Estimates for ideal, clean interfaces

Task: estimate the ML-estimated r2SCAN+rVV10 result for YbIn (110) on Sn (110).
Answer: work of separation 1.56 J/m2

Q: What does ML-estimated r2SCAN+rVV10 give for Fm-3m Rh2P(111) on F-43m GaP(110) (remark: this method failed a lab check: work of separation)?
A: The work of separation is 1.62 J/m2.

Q: What does ML-estimated r2SCAN+rVV10 give for P63/mmc Co(10-10) on P63/mmc Sr(10-11)?
A: The work of separation is 2.49 J/m2.

Task: estimate the ML-estimated r2SCAN+rVV10 result for RbLaO2 (0001) on RbLuSe2 (0001).
Answer: work of separation 0.11 J/m2

Task: estimate the ML-estimated r2SCAN+rVV10 result for Li2Te (111) on BaH2 (001).
Answer: work of separation 0.62 J/m2

Task: estimate the ML-estimated r2SCAN+rVV10 result for HoTl (111) on Au (111).
Answer: work of separation 2.48 J/m2

Task: estimate the ML-estimated r2SCAN+rVV10 result for W2B (101) on Cr3C2 (001).
Answer: work of separation 5.35 J/m2

Task: estimate the ML-estimated r2SCAN+rVV10 result for Cu6Sn5 (100) on Pt2Ge (10-10).
Answer: work of separation 2.54 J/m2

Task: estimate the ML-estimated r2SCAN+rVV10 result for ScAl3 (100) on BaCu2O2 (001) (remark: this method failed a lab check: work of separation).
Answer: work of separation 2.26 J/m2

Q: What does ML-estimated r2SCAN+rVV10 give for Cr3C (001) on Si (100) (remark: this method failed a lab check: work of separation)?
A: The work of separation is 3.88 J/m2.

Task: estimate the ML-estimated r2SCAN+rVV10 result for Al (110) on PtSb (10-11).
Answer: work of separation 3.03 J/m2

Task: estimate the ML-estimated r2SCAN+rVV10 result for Pnnm PtO2(010) on Fd-3m Ge(110).
Answer: work of separation 3.07 J/m2

Task: estimate the ML-estimated r2SCAN+rVV10 result for Ta3B2 (100) on AlN (10-10) (remark: this method failed a lab check: work of separation).
Answer: work of separation 2.51 J/m2

Task: estimate the ML-estimated r2SCAN+rVV10 result for HfH2 (101) on RbLuS2 (0001) (remark: this method failed a lab check: work of separation).
Answer: work of separation 0.19 J/m2

Q: What does ML-estimated r2SCAN+rVV10 give for P6/mmm LaGa2(0001) on P63mc MoN(10-11)?
A: The work of separation is 2.89 J/m2.

Q: What does ML-estimated r2SCAN+rVV10 give for Al (110) on CrO2 (101)?
A: The work of separation is 2.61 J/m2.

Q: What does ML-estimated r2SCAN+rVV10 give for Cr2AlC (0001) on TaSi2 (0001)?
A: The work of separation is 5.67 J/m2.

Task: estimate the ML-estimated r2SCAN+rVV10 result for the Cu3Au (111)/CoSi2 (110) interface (remark: this method has passed no lab check, and failed one on pairs that react).
Answer: work of separation 2.94 J/m2

Q: What does ML-estimated r2SCAN+rVV10 give for Pm-3m Ca3SnO(110) on Fm-3m SnF3(110)?
A: The work of separation is 2.21 J/m2.

Q: What does ML-estimated r2SCAN+rVV10 give for ZrTe3 (001) on K3As (0001) (remark: this method failed a lab check: work of separation)?
A: The work of separation is 0.57 J/m2.

Task: estimate the ML-estimated r2SCAN+rVV10 result for CuBS2 (101) on TbN (100).
Answer: work of separation 1.24 J/m2

Q: What does ML-estimated r2SCAN+rVV10 give for YGe3 (021) on CdF2 (110) (remark: this method failed a lab check: work of separation)?
A: The work of separation is 0.91 J/m2.

Q: What does ML-estimated r2SCAN+rVV10 give for Ti3B4 (001) on Na3OCl (110) (remark: this method failed a lab check: work of separation)?
A: The work of separation is 1.18 J/m2.

Q: What does ML-estimated r2SCAN+rVV10 give for SrHg (111) on ScPt (110)?
A: The work of separation is 1.71 J/m2.